Surrogate-model predictions

estimated HSE06 gives Mn on the Ga site next to P at a N site in wurtzite GaN (remark: shallow levels aren't counted) a transition level above valence band (0/-1) of 2.12 eV.